# Values estimated by a neural network for possibly hypothetical materials (not calculations)

crystal & space group & theory & energy offset between the first and second valence bands [eV] \\
\hline
Sn$_{3}$Ti$_{7}$O$_{20}$ & Cmmm & ML-DFT-r2SCAN & 0.26 \\
Cu$_{3}$B$_{7}$O$_{13}$F & R3c & ML-DFT-r2SCAN & 0.00 \\
Rb6CaCd3Co2F18 & P-1 & ML-DFT-r2SCAN & 0.01 \\
Y$_{2}$Sr$_{2}$O$_{5}$ & P4/mmm & ML-DFT-r2SCAN & 0.11 \\
ordered KBa$_{0.5}$Ca$_{0.5}$F$_{3}$ & P2$_{1}$/c & ML-DFT-r2SCAN & 0.00 \\
Ca4BiO(PO4)3 & P21/m & ML-DFT-r2SCAN & 0.01 \\
Ba2AuN & R-3m & ML-DFT-r2SCAN & 0.11 \\
AgGdSrSe$_{3}$ & Cmcm & ML-r2SCAN+rVV10 & 0.02 \\